BaMg2AlAg (Im-3m) | ML-DFT-r2SCAN | vibrational Helmholtz free energy at 200 K -5.8 meV/atom
YIn4BiPd2Se11 (P-4) | ML-r2SCAN+rVV10 | vibrational Helmholtz free energy at 200 K -9.6 meV/atom
Co3Al7O13I (R3c) | ML-r2SCAN+U | vibrational Helmholtz free energy at 200 K 74.7 meV/atom
Mg2AlSbO5 (Cmc21) | ML-r2SCAN+rVV10 | vibrational Helmholtz free energy at 200 K 64.2 meV/atom
YBi2SbO8 (Cmmm) | ML-DFT-r2SCAN | vibrational Helmholtz free energy at 200 K 42.3 meV/atom
PdSnSe (P2_13) | ML-DFT-r2SCAN | vibrational Helmholtz free energy at 200 K 0.5 meV/atom
BaAlCl5 (P21) | ML-DFT-r2SCAN | vibrational Helmholtz free energy at 200 K 3.3 meV/atom
CsY3HgSe8 (Cmcm) | ML-r2SCAN+rVV10 | vibrational Helmholtz free energy at 200 K -11.5 meV/atom
Sc2TiSn (Fm-3m) | ML-DFT-r2SCAN | vibrational Helmholtz free energy at 200 K 5.6 meV/atom
PuTe4 (P4/mcc) | ML-r2SCAN+rVV10 | vibrational Helmholtz free energy at 200 K -26.0 meV/atom
Gd2OSe2 (P2_1/c) | ML-DFT-r2SCAN | vibrational Helmholtz free energy at 200 K 8.0 meV/atom
FePdSb (P4/nmm) | ML-DFT-r2SCAN | vibrational Helmholtz free energy at 200 K -4.8 meV/atom
Rb6TeO6 (R-3) | ML-DFT-r2SCAN | vibrational Helmholtz free energy at 200 K 16.3 meV/atom
ReO3F (P2_1/c) | ML-r2SCAN+rVV10 | vibrational Helmholtz free energy at 200 K 60.0 meV/atom
RbBa2ReO6 (P2_1/c) | ML-DFT-r2SCAN | vibrational Helmholtz free energy at 200 K 32.0 meV/atom
Tb2SiO4S (Pbcm) | ML-DFT-r2SCAN | vibrational Helmholtz free energy at 200 K 58.5 meV/atom
LiAl2InSi2N6 (R3) | ML-DFT-r2SCAN | vibrational Helmholtz free energy at 200 K 91.1 meV/atom
Tl6MgF8 (C2/m) | ML-DFT-r2SCAN | vibrational Helmholtz free energy at 200 K -8.1 meV/atom
K7Rb2IBr8 (Pm) | ML-DFT-r2SCAN | vibrational Helmholtz free energy at 200 K -28.7 meV/atom
OS (P2_12_12_1) | ML-r2SCAN+rVV10 | vibrational Helmholtz free energy at 200 K 55.0 meV/atom
AuCu2Te4 (Fd-3m) | ML-r2SCAN+rVV10 | vibrational Helmholtz free energy at 200 K -19.1 meV/atom
CuCaF4 (I4_1/a) | ML-DFT-r2SCAN | vibrational Helmholtz free energy at 200 K 34.8 meV/atom
Co2WGe (Fm-3m) | ML-DFT-r2SCAN | vibrational Helmholtz free energy at 200 K 13.0 meV/atom
Al2SnO5 (Cmcm) | ML-DFT-r2SCAN | vibrational Helmholtz free energy at 200 K 74.7 meV/atom